a-La0.6Sc0.4O1.5/GaN by ML-r²SCAN with hybrid band edges (remark: a learned potential made the glass; this method failed a lab check) -> CBO (insulator relative to the semiconductor) 1.73 eV
In0.3125Ga0.6875As0.4375P0.5625/InxGa1−xP (x = 0.75) interface, coherently strained to (001)-oriented InP by ML-HSE06 + SOC (remark: this method failed a lab check) -> hole barrier from the first layer into the second layer 0.30 eV
KTaxNb1−xO3 (x = 0.5)/LaxY1−xScO3 (x = 0.5) interface, coherently strained to (001)-oriented LaScO3 by an ML model of a dielectric-dependent hybrid + SOC (remark: this method failed a lab check) -> hole barrier from the first layer into the second layer 0.21 eV
CdS0.25Se0.375Te0.375/MgSe1−xTex (x = 0.5625) interface, coherently strained to (001)-oriented CdSe0.75Te0.25 by ML-HSE06 + SOC (remark: this method failed a lab check) -> hole barrier from the first layer into the second layer 0.42 eV
BaCuSi [Immm, #71] by ML-DFT (r2SCAN) -> ΔH_f -0.31 eV atom⁻¹
Al9N7 [P3_121, #152], (01-12) slab by ML-DFT (r2SCAN) -> electron work function 3.13 eV
BaO12P2W2 [C2, #5] by ML-DFT (r2SCAN) -> K_0 63 GPa
AlP/In0.375Ga0.625As0.125P0.875 interface, coherently strained to (001)-oriented GaP by ML-HSE06 + SOC (remark: this method failed a lab check) -> electron barrier from the first layer into the second layer 0.47 eV
B6Mo6O3PPb [P-62m, #189] by ML-DFT (r2SCAN) -> K_0 140 GPa
Sr3Pr3V2Ga10 [P-1] by ML-DFT (r2SCAN) -> modulus of rigidity 36.4 GPa
C15 YNi2(110)/cubic Sc2O3(110) Schottky contact by ML-r²SCAN+rVV10 with HSE06 band edges (remark: this method failed a lab check) -> n-type Schottky barrier 1.30 eV
MnAl (manganese aluminum) [P2_13, #198] by ML-DFT (r2SCAN) (remark: without LO-TO splitting) -> maximum zone-center phonon frequency (no LO-TO splitting) 362 cm⁻¹
Cu3Y2Zn [Fmmm, #69] by ML-DFT (r2SCAN) -> plasma energy 4.81 eV
LaScO3/AgNbO3 interface, coherently strained to (001)-oriented CaZr0.75Ti0.25O3 by an ML model of a dielectric-dependent hybrid + SOC (remark: this method failed a lab check) -> hole barrier from the first layer into the second layer -0.88 eV
ScZr5Sb6 [P-4m2] by ML-DFT (r2SCAN) -> electrical resistivity at 300 K 38.2 μΩ-cm
TlAu3S2 [Ima2] by ML-hybrid DFT (HSE06) -> predicted E_g 1.66 eV
Ba4AuIn [C2/c] by ML-DFT (r2SCAN) -> average linear thermal expansivity at T = 300 K 19.5 10⁻⁶/K
Pd3Al on an a-ZrO2 substrate by ML-DFT (r2SCAN) (remark: a learned potential made the glass) -> work of adhesion W_ad for rigid separation 1.27 J/m²
Ba2CoPt [R-3m, #166] by ML-vdW-DF-cx -> predicted E_g 0.00 eV
GaSb/In0.6875Al0.3125As0.5Sb0.5 on InP(001) by ML-HSE06 + SOC (remark: this method failed a lab check) -> hole barrier from the first layer into the second layer 0.38 eV
N2TeZr2 [C2/c, #15], neutral tellurium vacancy, in the tellurium-rich limit by ML-DFT (r2SCAN) -> formation enthalpy 2.81 eV
NiAl32Sb32 [P-43m] by ML-HSEsol -> optical dielectric constant 10.4
amorphous Ni78B22 oxynitride with 52% N by ML-r²SCAN+rVV10 (remark: a learned potential made the glass) -> energy of formation ΔE_f -0.67 eV atom⁻¹
Ga2O4Ti [P2/m, #10] by ML-r²SCAN and HSE06 -> low-frequency dielectric constant 23.4